Estimated by a model fitted to DFT

Formula, Symmetry, System, Functional, Remark, Result
zinc-blende ZnS, F-43m, nearest-neighbor pair of a Ta_Zn substitution and Fe on the Zn site, ML-estimated HSE06, -, complex binding energy for total charge +2 -0.28 eV
CdTe, F-43m, "Co(i) [-1], zinc-blende", surrogate HSE06, -, migration energy 0.64 eV
rutile GeO2, -, 1NN complex of an extra Cr atom between lattice sites with the As_Ge substitutional defect, ML-estimated HSE06, shallow levels aren't counted, +2/+1 charge-state transition energy above the VBM 2.4 eV
4H-SiC, -, substitutional chlorine on the silicon sublattice paired with titanium replacing a silicon atom, ML-HSE06, shallow levels aren't counted, (0/-1) level measured from the valence band maximum 2.41 eV
2H-WSe2, P63/mmc, Sn on the W site beside substitutional Sc on the W sublattice, estimated HSE06, shallow levels aren't counted, -2/-3 level relative to the VBM 1.13 eV
hexagonal La2O3, -, +5 state of Bi atom at an interstitial site, ML-HSE06, -, migration barrier 1.66 eV
"hafnon, HfSiO4", -, Ba on Si's site next to Ge on Hf's site, surrogate HSE06, -, binding energy in the neutral charge state 1.6 eV
zinc-blende SiGe, F-43m, "Mg on Si's site next to Pd on Ge's site, an ordered alloy", surrogate HSE06, shallow levels aren't counted, transition level above valence band (0/-1) 0.31 eV
monoclinic ZrO2, P21/c, Ga substituting for Zr paired with Mn in place of one Zr atom, ML-predicted HSE06, shallow levels aren't counted, transition level above valence band (+2/+1) 0.47 eV
"Hf0.5Zr0.5O2 in hafnia's polar orthorhombic form, with Hf and Zr in alternate (001) planes", -, Sc on Hf's site next to interstitial Co, ML-estimated HSE06, -, pair binding energy (Sc_Hf(-1) + Co_i(+4) → Sc_Hf–Co_i(+3)) 1.18 eV
anatase TiO2, I41/amd, K interstitial paired with an interstitial Ni atom at nearest-neighbour distance, ML-HSE06, -, binding energy (positive if they attract) (K_i(+1) + Ni_i(+1) → K_i–Ni_i(+2)) -0.12 eV
BN, F-43m, Ta on the B sublattice as a nearest neighbour of the W-on-B substitution, surrogate HSE06, shallow levels aren't counted, E(-1/-2) − E_VBM 5.66 eV